Q: What does ML-r2SCAN meta-GGA give for MnGeB2N5 (P21/c)?
A: The magnetic moment per atom is 0.000 μB/atom.

Q: What does ML-r2SCAN with HSE06 band edges give for a nitrogen substitutional on oxygen in monoclinic Li6Ho(BO3)3 (P21/c) (in the growth that favours it most) (remark: further charges may be stable)?
A: The defect formation energy of the 0 charge state for E_F at the valence band edge is 2.60 eV.

Task: estimate the ML-r2SCAN with spin–orbit coupling result for triclinic KLu4Tl2VSe10 (P-1).
Answer: VB spin splitting 0.00 meV

Task: estimate the ML-r2SCAN+rVV10 result for rhombohedral Dy2Ho3H5I10 (R-3).
Answer: mass density 6.17 g/cm^3

Q: What does ML-r2SCAN meta-GGA give for triclinic TcHf24O47 (P1)?
A: The mass density is 10.1 g/cm^3.

Q: What does ML-r2SCAN meta-GGA give for tetragonal Fe5GaSb2 (I4/mmm)?
A: The Pugh ratio (K/G) is 1.92.

Q: What does ML-r2SCAN meta-GGA give for monoclinic RbLiO5 (Cm)?
A: The band gap E_g neglecting spin-orbit coupling (r2SCAN) is 0.79 eV.

Task: estimate the ML-r2SCAN meta-GGA result for tetragonal V4TiIr4 (I4/m).
Answer: absolute DOS spin polarization at E_F 1.1 %

Q: What does ML-r2SCAN+rVV10 give for H2UO4 (P212121)?
A: The Θ_D from the first moment of the phonon DOS is 1340 K.

Task: estimate the ML-r2SCAN+rVV10 shifted to the HSE06 gap result for SrCaS2 (P63/mmc).
Answer: predicted E_onset − E_g 0.739 eV

Task: estimate the ML-r2SCAN meta-GGA result for orthorhombic RhCrSn2 (Pna21).
Answer: mass density 8.43 g/cm^3

Q: What does ML-r2SCAN meta-GGA give for HfCuSi (Cmcm)?
A: The mean sound speed is 3.47 km s⁻¹.